Surrogate-model predictions

ML-r2SCAN+rVV10 gives sodium(110) on top of rutile-structured titanium dioxide (101) (remark: this method failed a lab check: a work of adhesion's change between two substrates) an interfacial work of separation of 1.2 J m-2. ML-r2SCAN+rVV10 gives Pm-3m Sc3InN(111) on R-3m Ge4As2Te7(0001) (remark: this method failed a lab check: work of separation) an interfacial work of separation of 1.6 J m-2. ML-r2SCAN+rVV10 predicts that cubic magnesium germanide (111) with a cubic cadmium selenide (111)A overlayer has an interfacial work of separation of 1.1 J m-2. ML-r2SCAN+rVV10 gives 1:2 ordered perovskite barium magnesium niobate (0001) with a cubic Pd3Sn(111) overlayer (remark: this method failed a lab check: work of separation) an interfacial work of separation of 1.2 J m-2. ML-r2SCAN+rVV10 predicts that cubic LaRu2(110) with a titanium disilicide (021) (Cmcm) overlayer has an interfacial work of separation of 4.1 J m-2. ML-r2SCAN+rVV10 gives hexagonal thallium indium disulfide (10-10) with a cubic gallium phosphide (100) overlayer an interfacial work of separation of 0.8 J m-2. ML-r2SCAN+rVV10 gives Pbam Ca2SnO4(101) on R-3m KLaO2(0001) an interfacial work of separation of 0.5 J m-2. ML-r2SCAN+rVV10 predicts that orthorhombic BaSiN2(010) with a tantalum nitride (10-10) (P-62m) overlayer (remark: this method failed a lab check: work of separation) has an interfacial work of separation of 1 J m-2. ML-r2SCAN+rVV10 predicts that Pnnm FeAs2(001) on R-3 CaSnF6(01-12) has an interfacial work of separation of 0.8 J m-2. ML-r2SCAN+rVV10 gives Cu3Au(111) on top of yttrium hexaboride (111) (remark: this method has passed no lab check, and failed one on pairs that react) an interfacial work of separation of 1.9 J m-2. ML-r2SCAN+rVV10 predicts that orthorhombic platinum dioxide (100) with a cubic TiRu(100) overlayer (remark: this method failed a lab check: work of separation) has an interfacial work of separation of 6.2 J m-2. ML-r2SCAN+rVV10 gives tetragonal yttrium disilicide (001) with an orthorhombic Ir3Si4(100) overlayer an interfacial work of separation of 2.6 J m-2. ML-r2SCAN+rVV10 gives P63/mcm Hf5Si3(10-10) on R-3c LaCuO3(11-20) an interfacial work of separation of 7.1 J m-2. ML-r2SCAN+rVV10 gives silicon carbide (111)B (F-43m) with a 413 MAX phase AlTi4N3(0001) overlayer (remark: this method failed a lab check: work of separation) an interfacial work of separation of 6.2 J m-2. ML-r2SCAN+rVV10 gives cubic tin telluride (111) with a tantalum nitride (10-11) (P-6m2) overlayer (remark: this method failed a lab check: work of separation) an interfacial work of separation of 2.5 J m-2. ML-r2SCAN+rVV10 gives tetragonal Hf2Ge(112) with a L10 NbIr(110) overlayer an interfacial work of separation of 4.1 J m-2. ML-r2SCAN+rVV10 gives trigonal discandium carbide (0001) with a tantalum nitride (10-10) (P-62m) overlayer an interfacial work of separation of 4 J m-2. ML-r2SCAN+rVV10 predicts that fcc platinum(110) with a cubic lanthanum dihydride (110) overlayer has an interfacial work of separation of 4 J m-2. ML-r2SCAN+rVV10 predicts that cubic indium phosphide (100) with a L12 ThRh3(100) overlayer (remark: this method failed a lab check: work of separation) has an interfacial work of separation of 4.9 J m-2. ML-r2SCAN+rVV10 gives R-3m Bi3Se4(0001) on P3121 AlPO4(0001) (remark: this method failed a lab check: work of separation) an interfacial work of separation of 0.4 J m-2. ML-r2SCAN+rVV10 predicts that P2/c InNbO4(010) on P212121 ZnO2H2(101) has an interfacial work of separation of 1 J m-2. ML-r2SCAN+rVV10 predicts that strontium(111) on top of molybdenum monoboride (110) (remark: this method has passed no lab check, and failed one on pairs that react) has an interfacial work of separation of 2.1 J m-2. ML-r2SCAN+rVV10 predicts that cubic tin telluride (100) with an orthorhombic nickel monosilicide (111) overlayer (remark: this method failed a lab check: work of separation) has an interfacial work of separation of 1.7 J m-2. ML-r2SCAN+rVV10 gives fluorite-type nickel disilicide (111) with a tetragonal Ti4O5(101) overlayer an interfacial work of separation of 3.3 J m-2. ML-r2SCAN+rVV10 predicts that cubic TbHg(110) with a fcc gold(110) overlayer has an interfacial work of separation of 2.9 J m-2. ML-r2SCAN+rVV10 gives rhombohedral Ba3As2O8(0001) with a monoclinic molybdenum dioxide (010) overlayer (remark: this method failed a lab check: work of separation) an interfacial work of separation of 0.6 J m-2. ML-r2SCAN+rVV10 gives orthorhombic BaPdS2(110) with an orthorhombic calcium bromide (010) overlayer an interfacial work of separation of 0.4 J m-2. ML-r2SCAN+rVV10 predicts that tetragonal Ca4Sb2O(001) with a hexagonal yttrium diboride (10-11) overlayer (remark: this method failed a lab check: work of separation) has an interfacial work of separation of 1 J m-2. ML-r2SCAN+rVV10 gives tetragonal copper aluminum disulfide (101) with a L12 ScRh3(110) overlayer (remark: this method failed a lab check: work of separation) an interfacial work of separation of 2.1 J m-2. ML-r2SCAN+rVV10 gives fcc gold(111) with a hexagonal Hf5Si3(0001) overlayer an interfacial work of separation of 3.8 J m-2. ML-r2SCAN+rVV10 predicts that monoclinic niobium triselenide (001) with a hexagonal titanium monoselenide (10-10) overlayer has an interfacial work of separation of 0.9 J m-2. ML-r2SCAN+rVV10 gives 4H-CdBr2(0001) with a tetragonal HfSiS(001) overlayer (remark: this method failed a lab check: work of separation) an interfacial work of separation of 0.3 J m-2.